These calculated values have been blurred a little, so none is exact.

Estimated W_sep (unrelaxed) for the Re₃W–amorphous ZrO₂ interface (remark: a learned potential made the glass) (approximate r2SCAN): about 2.61 J m⁻².
Approximate HSE06 E(0/-1) - E_VBM for F on C's site next to a vacancy of C in 4H-SiC (P63mc): 2.5 eV.
Question: For Hf(0001)/TiS₃ monolayer (remark: the sheet didn't stay whole), what is the Wad (unrelaxed) in approximate r²SCAN+rVV10? Answer: 7.32 J m⁻².
For a system consisting of tetragonal CuBSe₂(101) on a monoclinic ScAl₃N₄(010) [wurtzite (11-20)] substrate, the approximate r²SCAN+rVV10 with HSE06 band edges valence-band edge of the film above that of the substrate is about 2.6 eV.
Based on approximate r2SCAN, the 3D migration energy barrier Em for nitrogen hopping between interstitial positions in zinc blende GaP (-1 charge state) is estimated at 2.06 eV.
When migration of the Ta_Ti–V_Ti pair in rutile TiO₂ (-3 charge state) is treated with approximate r2SCAN, the highest solute-jump saddle-point energy Esp is about 2.21 eV.
At the approximate r2SCAN level, the metastable E(+2/+1) - E_VBM for F on O's site next to interstitial H in alpha-quartz SiO2 (P3221) is about 3.80 eV.
Going by approximate r²SCAN+rVV10 with HSE06 band edges, the valence-band edge of the bottom layer above that of the top layer for the MoTeS/MoSi₂N₄ vdW heterojunction (remark: this method failed a lab check: barrier for holes) should be 0.5 eV.
In the case of the gallium-copper pair (Ga_Al–Cuᵢ) in alpha-Al₂O₃ (R3̄c, no. 167), the pairing energy (neutral pair from neutral constituents, energy released on pairing) from approximate HSE06 is about 1.10 eV.
For migration of the Se_Si–V_Si pair in 3C-SiC (neutral, unpaired electrons: 2) (remark: In r2SCAN the search met a form with two or more host atoms on other elements' sites, 1.6 eV under the path's top), the highest solute-jump saddle-point energy Esp at the approximate HSE06 level of theory is about 0.8 eV.
With approximate r2SCAN, the upper-bound estimate of the three-dimensional migration energy barrier for zinc hopping between interstitial positions in α-quartz GeO₂ (+2 charge state) is about 1.7 eV.
Within the approximate r²SCAN (Ansatz, unrelaxed, cells: 2, k points: 3) approximation, the ΔΦBn for P-doped a-Ni₀.₅₀(Si,Ge)0.50/Si₀.₅Ge₀.₅ contact sample 4 (dopant on Si site 1, plane 2, coordination: 3 Ge + 1 Si) takes the value -0.4 eV.
Approximate r²SCAN+rVV10 puts the ideal work of separation (W_sep) for a trigonal Ag₂F(011̄1)/monoclinic Zn₂V₂O₇(110) stack (remark: this method failed a lab check: work of separation) at 1.23 J m⁻².
The approximate HSE06 value of the E(0/-1) - E_VBM for the calcium-gallium pair (CaAl–GaAl) in alpha-Al₂O₃ (R3̄c, no. 167) is about 1.28 eV.
Q: What is the approximate r2SCAN ΔE_seg per defect for the C-decorated Ru (101̄3) grain boundary (interstitial site 1 + tight substitutional site)? A: about 0.05 eV.
